Estimated by a model fitted to DFT

At the ML-predicted HSE06 level, O at an interstitial site directly beside an interstitial Li atom in monoclinic HfO2 [P21/c] shows a complex binding energy with E_F at the host's own trapped hole's level of -0.85 eV.
At the ML-HSE06 level, the Ga_O-Mo_La pair in rhombohedral LaAlO3 [R-3c] shows a charge-conserving binding energy for Ga_O(-2) + Mo_La(-2) → Ga_O–Mo_La(-4) of 1.27 eV.
At the ML-HSE06 level, substitutional N on the Ge site as a nearest neighbour of Zn on the Ge sublattice in germanium shows a complex binding energy, N_Ge(+1) + Zn_Ge(-2) → N_Ge–Zn_Ge(-1) of 1.41 eV.
At the ML-HSE06 level, the Be_Si-Ge_C complex in 4H-SiC [P63mc] shows a pair binding energy (Be_Si(0) + Ge_C(+1) + h⁺ → Be_Si–Ge_C(+2)) of 2.58 eV.